We used a machine-learned model to estimate what the named method would give for every value below; these are not calculations or measurements. Some random noise has been added.

For a system consisting of the CuAu(101)/C54-type TiSi2(111) boundary decorated with Mg at a dose of 8.9e14 cm^-2 (remark: not checked against measurements), the estimated DFT (r2SCAN) work of separation after relaxation is about 1.5 J/m².
For a system consisting of an overlayer of Cu(001) on B-terminated TaB2(0001) with 2.3e14 atoms/cm² of O at the buried interface (remark: not checked against measurements), the estimated DFT (r2SCAN) relaxed adhesion energy (work per area to split the interface, minimized over which surface keeps the impurity) is about 2.02 J/m².
At the estimated DFT (r2SCAN) level, the impurity-modified work of separation for Rh(111) deposited over Al at a coverage of 0.13 ML on IrO2(101) (remark: not checked against measurements) is 2.2 J/m².
In this work, the segregation energy per dopant atom for the Ag interstitial located at the SiGe(110)/YSi (CrB type) boundary (remark: an idealized interface) at the estimated DFT (r2SCAN) level is -1.2 eV.
Estimated hybrid DFT (HSE06) | an extra Ti atom between lattice sites bound to a cluster of two Sn substituted next to a vacancy in Ge (remark: all defects neutral) | interstitial trapping energy | 2.62 eV
The estimated hybrid DFT (HSE06) result for the E_b for neutral pair from neutral constituents (isolated defects minus complex) of an interstitial Fe atom complexed with an interstitial H atom in diamond-cubic Ge is 2.11 eV.
Within the estimated hybrid DFT (HSE06) approximation, the stepwise interstitial binding energy for the C4V cluster in germanium (Ge) after capturing a single Na interstitial (remark: all defects neutral) takes the value about 3.9 eV.
